## Ag13 Mg2 [P-1]
ML-r²SCAN results
Poisson's ratio (μ): 0.363

## C1 Fe1 Ga1 Sc2 [P4/mmm]
ML-r²SCAN results
Poisson's ratio (μ): 0.224

## La14 Pd6 Sc6 Sn5 [Cmc21]
ML-r²SCAN results
Poisson's ratio (μ): 0.321

## Ba8 Cu1 Pt3 [R-3m]
ML-r²SCAN+rVV10 results
Poisson's ratio (μ): 0.306

## ScCuSiPd14Ru3 [P21/m]
ML-r²SCAN results
Poisson's ratio (μ): 0.350

## Cd1 Cr6 Cu2 O12 [P2/c]
ML-r²SCAN+U results
Poisson's ratio (μ): 0.324

## O4 P1 Tb1 [I41/a]
ML-r²SCAN results
Poisson's ratio (μ): 0.296

## HfO2N2 [R-3m]
ML-r²SCAN+rVV10 results
Poisson's ratio (μ): 0.327